Compound	Symmetry	Functional	Resistivity times mean free path [×10⁻¹⁶ Ω m²]
YMg₂N₂	P3̄m1	ML-r2SCAN	23
CaHfZr2Al4	Pmm2	ML-r2SCAN	19
SrSc2P	R3m	ML-r²SCAN+rVV10	50
AlZrPt	Pnma	ML-r2SCAN	17
VAl3C3	P63/mmc	ML-r2SCAN	46
VCrNbIr	Pmmm	ML-r2SCAN	11
ZrTiZnAg	Pmm2	ML-r2SCAN	22
ZrNb₄V₃W₈	P4̄m2	ML-r2SCAN	8
Y2ScCSb	P4/mmm	ML-r2SCAN	15
Sc₆MoPd₅W₃	Amm2	ML-r2SCAN	17
Sr₂Rh₅Cu₅	Pmmm	ML-r2SCAN	16
Ti₄Pt₂Cu₃	P3̄m1	ML-r2SCAN	22
Mo3MnAl2C2	P3m1	ML-r2SCAN	15
Sc₆Ir₂O	P3̄m1	ML-r2SCAN	23
WVMg₄	Immm	ML-r2SCAN	23
DyFe₄B₄	P2₁/m	ML-r2SCAN	34
Ta₃Ni₈Ag	R3m	ML-r2SCAN	18
Zr₄Sc₁₈C₁₁S₈	C2/m	ML-r²SCAN+rVV10	31
IrSb	Pnma	ML-r2SCAN	19
Zr2ZnIn	I4/mmm	ML-r2SCAN	14
YbNiGe	Pnma	ML-r2SCAN	15
Mg₆TiZn₁₁GaRh	P6̄m2	ML-r2SCAN	19
Au₃W₂B₆	Cmmm	ML-r2SCAN	18
Cu₅AuCo₆	Cmmm	ML-r2SCAN	10